Note: every value here is a machine-learned estimate of the named method's result; none was calculated or measured. Some random noise has been added.

The value we adopt for the ML-DFT-HSE06 binding energy (positive if they attract) (between neutral defects) of an interstitial N atom paired with Si on the Sn site (N_i–Si_Sn) in tetragonal SnO is 2.24 eV.
In the ML-DFT-HSE06 description of C on As's site next to interstitial Al in cubic BAs (F-43m), the binding energy (neutral pair from neutral constituents, positive means attraction) is 2.2 eV.
ML-DFT-HSE06 predicts the E_b for neutral defects (> 0 is attractive) for a hafnium interstitial next to a titanium interstitial in cubic CdTe to be 1.8 eV.
The ML-DFT-HSE06 functional places the pair binding energy (positive if bound) for neutral pair from neutral constituents for Cd on Ca's site next to interstitial Cu in CaF2 (Fm-3m) at 0.81 eV.
For a nearest-neighbor Ni_{i}–F_{i} pair in h-BN (#194), ML-DFT-HSE06 gives the Eb for neutral defects (positive = bound) as about 3.8 eV.
For reference, the ML-DFT-HSE06 binding energy E_b (positive = bound) for neutral defects for interstitial N paired with interstitial vanadium in 2H-tungsten disulfide is 2.8 eV.
With ML-DFT-HSE06, the Eb (neutral pair from neutral constituents, positive = bound) for Y-site Na next to an interstitial Mn atom in C-type yttrium oxide is 5.6 eV.
The table lists the ML-DFT-HSE06 binding energy Eb (neutral pair from neutral constituents, energy released on pairing) for Br on N's site next to interstitial Co in BN (F-43m) as 0.56 eV.
Note that the ML-DFT-HSE06 binding energy (neutral pair from neutral constituents, isolated defects minus complex) for the (Cu$_{i}$–As$_{O}$) defect complex in alpha-Al$_{2}$O$_{3}$ (No. 167) is 5.0 eV.
